Estimates for ideal, clean interfaces

At the ML-predicted r2SCAN+rVV10 level, the AuZn(111)/CaAg(001) interface shows an ideal work of separation (W_sep) of 2.3 J m-2. According to ML-predicted r2SCAN+rVV10, the ZnGa2Te4(100)/ZnGa2O4(100) interface has an ideal work of separation (W_sep) of 1.1 J m-2. According to ML-predicted r2SCAN+rVV10, the MnIr(110)/Zr3AlN(001) interface has an ideal work of separation (W_sep) of 3.9 J m-2. According to ML-predicted r2SCAN+rVV10, the ScSe(100)/K2SO4(001) interface (remark: this method failed a lab check: work of separation) has an ideal work of separation (W_sep) of 0.3 J m-2. At the ML-predicted r2SCAN+rVV10 level, the Ru(0001)/rhombohedral GeTe(11-20) interface (remark: this method failed a lab check: work of separation) shows an ideal work of separation (W_sep) of 2.7 J m-2. According to ML-predicted r2SCAN+rVV10, the Hf5Si3(10-11)/PbSe(111) interface (remark: this method failed a lab check: work of separation) has an ideal work of separation (W_sep) of 2 J m-2. According to ML-predicted r2SCAN+rVV10, the CrB(111)/MgI2(01-11) interface (remark: this method failed a lab check: work of separation) has an ideal work of separation (W_sep) of 0.7 J m-2. According to ML-predicted r2SCAN+rVV10, the Ir2Si(001)/WS2(0001) interface (remark: this method failed a lab check: work of separation) has an ideal work of separation (W_sep) of 0.9 J m-2. According to ML-predicted r2SCAN+rVV10, the TiB2(0001)/CaZn2As2(10-11) interface (remark: this method failed a lab check: work of separation) has an ideal work of separation (W_sep) of 2.5 J m-2. At the ML-predicted r2SCAN+rVV10 level, the TbHg(110)/VTc(110) interface shows an ideal work of separation (W_sep) of 3.3 J m-2. According to ML-predicted r2SCAN+rVV10, the Ti2GaC(0001)/LaAsTe(001) interface (remark: this method failed a lab check: work of separation) has an ideal work of separation (W_sep) of 2.8 J m-2. According to ML-predicted r2SCAN+rVV10, WB(112) (α-MoB structure) covered by Rh(001) (remark: this method has passed no lab check, and failed one on pairs that react) has a separation work of 5 J m-2. At the ML-predicted r2SCAN+rVV10 level, the Cu(111)/TiGe2(010) interface shows an ideal work of separation (W_sep) of 2.6 J m-2. According to ML-predicted r2SCAN+rVV10, Pnma IrSi(010) on P42/mnm RuO2(101) has an ideal work of separation (W_sep) of 2.9 J m-2. At the ML-predicted r2SCAN+rVV10 level, the TaSi2(10-10)/YbIn(110) interface shows an ideal work of separation (W_sep) of 2.5 J m-2. According to ML-predicted r2SCAN+rVV10, the RuAl2(001)/RbF(100) interface has an ideal work of separation (W_sep) of 0.4 J m-2. At the ML-predicted r2SCAN+rVV10 level, the SrMnO3(100)/KLaO2(10-14) interface shows an ideal work of separation (W_sep) of 2.5 J m-2. At the ML-predicted r2SCAN+rVV10 level, the monoclinic BiVO4(110)/Nb2O5(001) interface shows an ideal work of separation (W_sep) of 0.9 J m-2. According to ML-predicted r2SCAN+rVV10, Fd-3m LuIr2(100) on Pm-3m TiRu(110) has an ideal work of separation (W_sep) of 4.4 J m-2. At the ML-predicted r2SCAN+rVV10 level, Hf(0001) on CeO2(111) (fluorite structure) (remark: this method failed a lab check: a work of adhesion's change between two substrates) shows a separation work of 3.4 J m-2. At the ML-predicted r2SCAN+rVV10 level, the KO(110)/BaTe(100) interface shows an ideal work of separation (W_sep) of 0.6 J m-2. According to ML-predicted r2SCAN+rVV10, the Hf5Ge3(10-10)/Ti3B4(001) interface has an ideal work of separation (W_sep) of 3.5 J m-2. According to ML-predicted r2SCAN+rVV10, the TaN(10-11) (P-62m)/Si(110) interface (remark: this method failed a lab check: work of separation) has an ideal work of separation (W_sep) of 2.8 J m-2. At the ML-predicted r2SCAN+rVV10 level, the TaSe3(10-1)/Cs2SnCl6(111) interface (remark: this method failed a lab check: work of separation) shows an ideal work of separation (W_sep) of 0.2 J m-2.